A fitted model's guesses for known or invented materials (not simulated directly):

Calculations on amorphous As84Sc16 oxide with ML-r²SCAN (remark: a learned potential made the glass) yield a formation energy E_f of -2.1 eV atom⁻¹.

With ML-r²SCAN, we obtain for a Cu4 Hf1 Si8 Ta3(1 0 1) slab (P4/mmm, #123) a workfunction of 4.7 eV.

Calculations on Al0.3125Ga0.6875Sb/In0.625Al0.375P on Hg0.25Mg0.75Se(110) with ML-HSE06+SOC (remark: this method failed a lab check) yield a conduction band lineup (In0.625Al0.375P measured from Al0.3125Ga0.6875Sb) of -0.3 eV.

Calculations on v_Si^{0} in Fe1 La2 Si3 (Fmmm, #69) (silicon-rich environment) with ML-r²SCAN yield a defect formation energy of 2.1 eV.

Calculations on Hg1 Te2 Zn1 (P-4m2, #115) with ML-r2SCAN+rVV10 yield an isotropic average of the lattice thermal conductivity tensor at 300 K without isotopic disorder (phonon Boltzmann equation, r2SCAN meta-GGA) of 1.5 W/m-K.

Calculations on the 1L-WSi2N4/tantalum carbide (100) interface with ML-r2SCAN+rVV10 yield an unrelaxed work of separation W_sep of 0.4 J m-2.

With ML-r²SCAN, we obtain for Mn and Cr on each other's sites in Cr1 Li2 Mn1 O4 (C2/m, #12) (charge: 0) a ΔE for site exchange of a nearby atom pair of 0.7 eV.

Calculations on Cr2 Si1 Te4 (Fd-3m, #227) with ML-r²SCAN yield an incompressibility of 53 GPa.

Calculations on Al_i diffusion in Al12 Mn1 (Im-3, #204) (path: the easiest) with ML-r2SCAN on a learned potential's paths yield a migration barrier of 0.5 eV.

With ML-r²SCAN, we obtain for Ca3Ti6Be21Co8Ir6 (I4/mmm) a heat of formation of -0.4 eV atom⁻¹.

With ML-r²SCAN, we obtain for a Bi1 O6 Pb1 Ta1(0001) slab (P312, #149) a surface formation energy of 0.6 J m-2.

With ML-r2SCAN+U, we obtain for F2 Ga2 Ge1 S4 (Pnma, #62) a modulus of rigidity of 24 GPa.

Calculations on Al_Si in As4 Mg2 Si1 Sn1 (I-4, #82) (growth conditions giving the lowest defect formation energy) with ML-r2SCAN+rVV10 with HSE06 band edges (remark: further charges may be stable) yield a ΔHf (EF = E_VBM + Eg/2) of 0.3 eV.

With ML-r2SCAN+rVV10 with HSE06 band edges, we obtain for a film of cubic germanium telluride (110) on anti-Ruddlesden-Popper Ca4P2O(001) a valence band lineup (GeTe measured from Ca4P2O) of 1.0 eV.

Calculations on amorphous As54Sc19Sr16Y11 oxynitride with 6% N with ML-r²SCAN (remark: a learned potential made the glass) yield an estimated E_gap (incl. tail states) of 3.4 eV.

Calculations on a film of chalcopyrite-type CuPN2(100) on orthorhombic aluminum tantalate (001), fit 2 with ML-r2SCAN+rVV10 with HSE06 band edges yield a valence band lineup (CuPN2 measured from AlTaO4) of 2.5 eV.

With ML-r²SCAN, we obtain for ThTeS (P4/nmm) an effective mass of electrons of 0.4 m₀.

With ML-r²SCAN, we obtain for CaY3Sc12Al24W8 (P3m1) a free-carrier plasma frequency of 1.9 eV.

With ML-r2SCAN+rVV10, we obtain for Ibam Ba2ZnSb2(110) on Fm-3m KF(100) (remark: this method failed a lab check) an interfacial work of separation of 0.3 J m-2.

With ML-r²SCAN, we obtain for Cr12 Cu2 F9 La1 Th15 (C2/m, #12) an estimated bandgap energy of 0.0 eV.

With ML-r2SCAN+rVV10, we obtain for melt-quenched amorphous Al–Hf–O–N (24.8 at.% Al, 16.6 at.% Hf, 35.2 at.% O and 23.4 at.% N) (remark: a learned potential made the glass) a ΔEf of -2.6 eV atom⁻¹.

Calculations on Ga3 Mo1 N1 (Pm-3m, #221) with ML-GGA-PBEsol yield a room-temperature resistivity of 44 micro-ohm cm.

Calculations on amorphous Ge23As15Mg17Se45 with ML-r2SCAN+D3 (remark: a learned potential made the glass) yield a formation energy E_f of -0.4 eV atom⁻¹.

Calculations on CuH5C7S4BrN7 (P-1, #2) with ML-r2SCAN+rVV10 yield a mh* of 8 m₀.

With ML-r2SCAN with HSE06 band edges, we obtain for N_O in minrecordite (CaZn(CO3)2) (growth conditions giving the lowest defect formation energy) (remark: further charges may be stable) a ΔHf (EF = E_VBM + Eg/2) of 2.7 eV.

Calculations on melt-quenched amorphous Si–B–Sr–O (14.5 at.% Si, 13.8 at.% B, 11 at.% Sr and 60.7 at.% O) with ML-r2SCAN+rVV10 (remark: a learned potential made the glass) yield a ΔEf of -3.0 eV atom⁻¹.

With ML-r²SCAN, we obtain for caesium metaphosphate (CsPO3) (Pmmn, #59) a modulus of rigidity of 11 GPa.

Calculations on a Cd2 Hg1 S1 Se2(1 1 0) slab (Cmc2_1, #36) with ML-r2SCAN+rVV10 yield an ionization potential (IP) of 6.0 eV.

Calculations on cubic LaPb3(100) grown on cubic strontium sulfide (100) with ML-r2SCAN+rVV10 (remark: this method failed a lab check) yield an interfacial work of separation of 0.7 J m-2.

Calculations on melt-quenched amorphous AlCH (atomic ratio Al:C:H = 75:12:13, 2.167 g/cm3) with ML-r2SCAN+rVV10 (remark: a learned potential made the glass) yield a Young's modulus (Y) of 106 GPa.

With ML-r2SCAN+U, we obtain for Be1 Mo1 O4 Sc1 (Pnma, #62) an estimated bandgap energy of 3.3 eV.

With ML-r2SCAN+rVV10, we obtain for MgAg2TlCl8 (P21) an estimated bandgap energy of 0.1 eV.